Surrogate-model predictions for materials that may not exist (not simulated directly)

Formula & Space group & System & Theory & Remark & Result \\
\hline
Rh3Sn2S2 & R-3m, rhombohedral & Sn/Rh site exchange, charge: 0 & ML-DFT-r2SCAN & - & defect formation energy E_form of a closely spaced antisite pair 3.41 eV \\
Ba4As2O & P21/m & - & ML-DFT-HSE06 & - & estimated E_g 1.23 eV \\
BaZr(BO3)2 & R-3 & - & ML-r2SCAN+rVV10 & - & electron effective mass 1.51 m_0 \\
Rh5AgSn2 & C2/m & (10-1) surface & ML-DFT-r2SCAN & - & γ_surf 1.53 J/m² \\
MgNiRuP2 & I4/mmm, tetragonal & - & ML-DFT-r2SCAN & - & plasma energy ħω_p 3.89 eV \\
K2AlZr2HfSe8(001) slab & C2/m, monoclinic & - & ML-DFT-r2SCAN & - & ΔE_OH* (r2SCAN) -0.22 eV \\
41.7In2O3-25Al2O3-16.7ZnO-16.7SnO2 glass (mol%) & - & - & ML-r2SCAN+rVV10 & a learned potential made the glass & volumetric mass density 5.77 g/cm³ \\
CaZn2Cd4 & I4/mmm, tetragonal & - & ML-DFT-r2SCAN & - & bulk modulus K 59 GPa \\
chalcopyrite BeGeAs2 & - & temperature: 300 & ML-DFT-r2SCAN & - & κ_L (avg., isotopically pure, 300 K, r2SCAN-BTE) 55 W/(m K) \\
I41/amd NbBO4(100) on I4/m CsRbO(101), fit 2 & - & - & ML-r2SCAN+rVV10 with HSE06 band edges & - & valence band offset E_v(NbBO4) − E_v(CsRbO) -3.37 eV \\
KNaGdF5(010) slab & P21/c, monoclinic & - & ML-DFT-r2SCAN & - & γ_surf 0.44 J/m² \\
43.9Al2O3-23MgO-18.7TiO2-14.4SiO2 glass (mol%) & - & - & an ML model of a learned potential & - & volumetric mass density 2.97 g/cm³ \\
Mg3CuO4 & Pmmm, orthorhombic & Cs_Mg & an ML model of the study of a defect (r2SCAN, against HSE06's band edges, with one trapped carrier's self-interaction removed) & further charges may be stable & E_form (mid-gap Fermi level, growth conditions favoring the defect) 5.58 eV \\
Tl2NpGeSe4 & P2/m & - & ML-r2SCAN+rVV10 & - & hole effective mass m_h* 0.47 m_0 \\
film of Pb(001) on LaScO3(010) & - & - & ML-r2SCAN+rVV10 with HSE06 band edges & - & electron barrier height 2.67 eV \\
BaRu2Xe5F22 & Fmmm, orthorhombic & - & ML-r2SCAN and HSE06 & - & clamped-ion dielectric permittivity ε(∞) 2.39 \\
K0.5Ag0.5TaO3/NaTa0.5Nb0.5O3 heterostructure on a (001) SrTiO3 substrate & - & - & an ML model of a dielectric-dependent hybrid + SOC & this method failed a lab check & valence band offset E_v(K0.5Ag0.5TaO3) − E_v(NaTa0.5Nb0.5O3) 0.48 eV \\
ScCu3Ga2 & P6/mmm & (11-20) surface & ML-RPBE & - & RPBE-calculated adsorption energy E_ads for CO -1.07 eV \\
triclinic HfZrO4(001) [baddeleyite (001)] with a cubic BaO(100) overlayer & - & - & ML-r2SCAN+rVV10 & this method failed a lab check & interfacial work of separation 1.56 J/m² \\
Nb & Pm-3n & dilute Zn solute & ML-DFT-r2SCAN & - & solution energy relative to the elemental solute -0.22 eV \\
CoSc9Al2Ta3Nb9O48 & P1, triclinic & - & ML-DFT-r2SCAN & - & G 87 GPa \\
SrTeGe & Pnma, orthorhombic & Te/Sr site exchange, charge: 0 & ML-DFT-r2SCAN & - & defect formation energy E_form of a closely spaced antisite pair 3.98 eV \\
amorphous C27B38N20H15 at 2.270 g/cm³ & - & - & ML-r2SCAN+rVV10 & a learned potential made the glass & elastic modulus (E) 229 GPa \\
MoSe2 & R3m, rhombohedral & O_Se, in the growth that favours it most & ML-r2SCAN+rVV10 with HSE06 band edges & further charges may be stable & defect formation energy at mid-gap 0.56 eV \\